Approximate values from a learned model for known or invented materials (not simulated directly)

[ML-r²SCAN] LiMg₂BaAs₂ (space group No. 122), (112) surface: surface energy = 0.50 J/m2